Surrogate-model predictions

ML-predicted DFT-HSE06 run on monoclinic HfO2 (#14), N interstitial paired with the N interstitial (remark: shallow levels aren't counted) finished: (6-/4-) charge transition level above the VBM = 4.27 eV